Estimates, from a fitted model

ML-estimated formation enthalpy [eV atom⁻¹]
InO₈RbS₂ (C2/m, No. 12) is -1.83
La2V2O7 is -3.22
GeS₃Sr is -1.31
Au₁₇Mn₅₄ is -0.11
TeSe2 is -0.03
FeGeNa₂Se₄ (I-42m, No. 121) is -0.76
CeC is -0.47
CoO₃Sc is -2.59
AgCdIO is -0.73
Si3CoW3 is -0.35
As6Si7 is -0.18
Cl₆ReTl₂ (Fm-3m, No. 225) is -1.03
Al₃F₁₃LaNa is -3.93
Br₃PSr₃ is -2.12
F₂K is -1.98
BiBr₃Cl₁₂K₄W₂ is -1.39